Predictions of a model fitted to DFT for possibly hypothetical materials (not calculations).

## Ga2TeS2 in I41md, No. 109
ML-r2SCAN results
high-frequency dielectric constant ε∞ (r2SCAN): 5.88

## RbCd(NO2)3 in P3
ML-r2SCAN results
optical permittivity ε_opt: 2.66